Estimates for ideal, clean interfaces

According to estimated r2SCAN+rVV10, a film of trigonal CaSb₂O₆ (101̄2) on orthorhombic K₂S₃ (010) has an ideal work of separation (W_sep) of 0.88 J/m².

According to estimated r2SCAN+rVV10, a film of TaN (101̄0) [P6̄2m] on monoclinic ScAl₃N₄ (010) [wurtzite (11-20)] (remark: this method failed a lab check: work of separation) has an ideal work of separation (W_sep) of 2.73 J/m².

At the estimated r2SCAN+rVV10 level, P-3m1 TiSe2(0001) on Fd-3m YNi2(111) shows an ideal work of separation (W_sep) of 2.36 J/m².

At the estimated r2SCAN+rVV10 level, a film of orthorhombic TaNi₃ (001) on monoclinic Ga₂Se₃ (010) (remark: this method failed a lab check: work of separation) shows an ideal work of separation (W_sep) of 1.86 J/m².

According to estimated r2SCAN+rVV10, P-6m2 MoP(10-11) on I4/m Ti5Te4(110) has an ideal work of separation (W_sep) of 1.75 J/m².

According to estimated r2SCAN+rVV10, Im-3m Li(110) on Pm-3m LaMg(110) has an ideal work of separation (W_sep) of 1.24 J/m².

At the estimated r2SCAN+rVV10 level, Pd (111) bonded to KCl (001) (remark: this method failed a lab check: a work of adhesion's change between two substrates) shows a separation work of 0.53 J/m².

According to estimated r2SCAN+rVV10, a film of cubic YPd₃ (110) on cubic Mo₃Ge (100) has an ideal work of separation (W_sep) of 3.72 J/m².

At the estimated r2SCAN+rVV10 level, a film of hexagonal Ti (0001) on rhombohedral RbHoSe₂ (101̄4) (remark: this method failed a lab check: work of separation) shows an ideal work of separation (W_sep) of 1.41 J/m².

According to estimated r2SCAN+rVV10, a film of hexagonal ZnS (101̄0) on cubic Xe (111) has an ideal work of separation (W_sep) of 0.18 J/m².

At the estimated r2SCAN+rVV10 level, a film of cubic CuS₂ (100) on cubic CuAu₃ (100) shows an ideal work of separation (W_sep) of 1.56 J/m².

At the estimated r2SCAN+rVV10 level, a film of cubic Co (111) on orthorhombic BaPdS₂ (110) (remark: this method failed a lab check: work of separation) shows an ideal work of separation (W_sep) of 1.65 J/m².